These calculated values have been blurred a little, so none is exact.

With approximate r²SCAN, the segregation energy at the most favorable site for Mg in Au at 900 K is about 0.0 eV.
At the approximate HSE level, the Ec − ε(+/2+) for the V_C–V_C center in 3C-SiC is about 0.71 eV.
Approximate r²SCAN puts the ΔG_seg at grain boundaries for the C impurity in Al at T = 850 K at about -0.33 eV.
With exchange and correlation described by approximate HSE, the Eb for neutral pair from neutral constituents (isolated defects minus complex) for the C_As–N_As center in GaAs is about -0.63 eV.
The value we adopt for the approximate r²SCAN ΔG_seg at grain boundaries of Sb in Ta at 750 K is -0.70 eV.
When 1L-ZrSe2/1L-In2Se3-tet is treated with approximate r2SCAN+rVV10 with HSE06 band edges, the conduction band step from In2Se3-tet to ZrSe2 is -0.57 eV.
Note on the TiN/β-Ga2O3(001) interface (remark: this method failed its lab check): n-type Schottky barrier height with approximate r2SCAN with HSE06 band edges is 0.7 eV.
For N incorporated on Ge or Si sites at the boundary between the Ge layer and the underlying Si(111) (1.95·10¹⁴ at./cm²) (remark: another sort of site lies lower), approximate r²SCAN gives the partitioning energy (bulk Ge minus bulk Si) as 0.46 eV.
The approximate HSE number for the Eb for neutral pair from neutral constituents (isolated defects minus complex) of the F_O–H_i center in ZnO is about -0.42 eV.
The three-dimensional migration energy that approximate HSE assigns to interstitial H (H_i) diffusion in GaP (q=-1) is 1.28 eV.
Using approximate r2SCAN+rVV10 with HSE06 band edges, we find that the valence band step from In2Se3-tet to GaS for 1L-In2Se3-tet/1L-GaS (remark: this method failed a lab check: barrier for holes) is -1.55 eV.
When O in place of As or P at the interface of In0.5Ga0.5As on InP(001) (1.43×10¹⁴ per cm²) is treated with approximate r²SCAN, the E_seg (relative to bulk In0.5Ga0.5As) is about -0.25 eV.
